{"formula": "TiNb3Co2Au9 intermetallic", "sg": "I4/mmm, No. 139", "xc": "ML-r²SCAN", "plasma frequency [eV]": 3.1}
{"formula": "amorphous ZrxTi1−xO2 (x = 0.6)/single-layer WS2 insulator-semiconductor interface", "xc": "ML-r²SCAN with hybrid band edges", "remark": "a learned potential made the glass; this method failed a lab check", "electron barrier [eV]": 0.7}
{"formula": "Pt(111)/SmSF(001) interface", "xc": "ML-r²SCAN+rVV10 with HSE06 band edges", "remark": "this method failed a lab check; 4f levels left out", "electron barrier [eV]": 0.1}
{"formula": "glassy Zr0.41Y0.28Ti0.23La0.08O1.82", "xc": "ML-r²SCAN+rVV10", "remark": "a learned potential made the glass", "formation energy [eV/atom]": -3.7}
{"formula": "glassy La0.45Al0.35Hf0.2O1.6", "xc": "ML-r²SCAN", "remark": "a learned potential made the glass", "static dielectric constant": 18}
{"formula": "LaP7 (lanthanum phosphide)", "sg": "P2_1/c, No. 14", "xc": "ML-HSE06", "electronic permittivity": 11}
{"formula": "MgPtF6 (magnesium platinum fluoride)", "sg": "Fm-3m, No. 225", "xc": "ML-r²SCAN", "predicted band gap [eV]": 2.7}
{"formula": "MnFePd3", "sg": "C2/m", "xc": "ML-r²SCAN", "phonon-limited resistivity at 300 K [μΩ cm]": 19}